Estimated by a model fitted to DFT

Calculations on Pt3Sn(111) on GeO2(100) (rutile structure) with ML-predicted r²SCAN+rVV10 (remark: this method failed a lab check: a work of adhesion's change between two substrates) yield a work of separation of 0.54 J/m². With ML-predicted r²SCAN+rVV10, we obtain for Sr (001) on a RuO2 (100) substrate (remark: this method has passed no lab check, and failed one on pairs that react) a work of separation of 3.85 J/m². With ML-predicted r²SCAN+rVV10, we obtain for Pm-3m TiRe(110) on I4/mmm TaNi2(110) a work of separation of 5.22 J/m². With ML-predicted r²SCAN+rVV10, we obtain for monoclinic Cu6Sn5 (110) deposited on cubic TmAu (111) a work of separation of 2.48 J/m².